formula, space group, method, estimated lowest direct energy gap with spin–orbit effects [eV]
SnB2S4, "Cccm, #66", ML-r²SCAN, 2.1